# Estimates from a network trained on simulations (not calculations)

1. GaCoO3 [R-3, No. 148]: ML-r2SCAN total (electronic + ionic) dielectric constant 12.6
2. Zn3Be4O7 [P21]: ML-r2SCAN+U and HSE06 total (electronic + ionic) dielectric constant 7.9
3. Li4Sb3NbO12 [R3, No. 146]: ML-r2SCANh total (electronic + ionic) dielectric constant 17.6
4. SP4 [Cmc2_1, No. 36]: ML-HSEsol total (electronic + ionic) dielectric constant 7.1
5. MnSc2Se2S2 [Cm]: ML-r2SCAN total (electronic + ionic) dielectric constant 21.3
6. Li8SO6 [P63cm]: ML-r2SCAN total (electronic + ionic) dielectric constant 7.2
7. SnCF8 [Pc, No. 7]: ML-r2SCAN total (electronic + ionic) dielectric constant 4.79
8. Hf2GeO6 [P-1, No. 2]: ML-r2SCAN total (electronic + ionic) dielectric constant 14.1
9. LiErTe2 [R-3m]: ML-r2SCAN total (electronic + ionic) dielectric constant 20.1
10. PuGeO3 [R-3, No. 148]: ML-r2SCANh total (electronic + ionic) dielectric constant 18.4
11. Mn6Ga6CuB2O19 [P6_3/mmc, No. 194]: ML-r2SCAN and PBEsol+U total (electronic + ionic) dielectric constant 11.7
12. SmScSe3 [Pnma]: ML-r2SCAN total (electronic + ionic) dielectric constant 21.5
13. Ba7Cu16CrO16 [I-42m, No. 121]: ML-r2SCAN total (electronic + ionic) dielectric constant 13.8
14. LaPtSbO6 [P312, No. 149]: ML-r2SCAN total (electronic + ionic) dielectric constant 13.4
15. Li2SrSiO4 [P2_1, No. 4]: ML-r2SCAN total (electronic + ionic) dielectric constant 9.0
16. ZnTh(BO3)2 [Pmc2_1, No. 26]: ML-HSE06 total (electronic + ionic) dielectric constant 14.9
17. NaFeNi2SbF12 [Pnma, No. 62]: ML-r2SCAN+U and HSE06 total (electronic + ionic) dielectric constant 5.48
18. KHgAsO4 [I-4, No. 82]: ML-r2SCAN total (electronic + ionic) dielectric constant 8.8
19. GaSb2 [Pna2_1, No. 33]: ML-r2SCANh total (electronic + ionic) dielectric constant 14.8
20. BaFeNbO5 [Pbam, No. 55]: ML-r2SCAN+U, with HSE06's ε∞ total (electronic + ionic) dielectric constant 30.1
21. Tl2WO4 [P-1, No. 2]: ML-r2SCAN total (electronic + ionic) dielectric constant 17.3
22. Eu2Mo5O18 [Fmm2, No. 42]: ML-r2SCAN+U+rVV10, with HSE06's ε∞ total (electronic + ionic) dielectric constant 11.1
23. Rb3Ba2BiSe2S3 [P-1, No. 2]: ML-r2SCAN and r2SCAN+rVV10 total (electronic + ionic) dielectric constant 10.3
24. ZrTiMoO6 [Pc, No. 7]: ML-r2SCAN+U and HSE06 total (electronic + ionic) dielectric constant 45.5
25. Cs3VS4 [Pnma, No. 62]: ML-HSE06 total (electronic + ionic) dielectric constant 7.6
26. Na2ZrGe2O7 [P-1, No. 2]: ML-r2SCANh total (electronic + ionic) dielectric constant 11.2
27. MgYInTeS2 [Cmcm]: ML-r2SCAN and r2SCAN+rVV10 total (electronic + ionic) dielectric constant 25.6
28. Ag3SbS3 [P21/c]: ML-r2SCAN and r2SCAN+rVV10 total (electronic + ionic) dielectric constant 14.2
29. ScTaNbO6 [P4_2nm, No. 102]: ML-r2SCAN total (electronic + ionic) dielectric constant 42.1
30. RbTl2AlF6 [R-3m, No. 166]: ML-r2SCAN and HSE06 total (electronic + ionic) dielectric constant 16.3
31. Ca14Mg3Cu8O25 [P1]: ML-r2SCAN total (electronic + ionic) dielectric constant 16.3
32. CaAlO2 [I4_1/a, No. 88]: ML-r2SCAN and HSE06 total (electronic + ionic) dielectric constant 12.6